At the ML-r²SCAN, quasi-harmonic to first order level, CdCaCs2F6 (Fm-3m, cubic) shows a r²SCAN orientation-averaged coefficient of linear thermal expansion at 300 K of 16.3 10⁻⁶/K.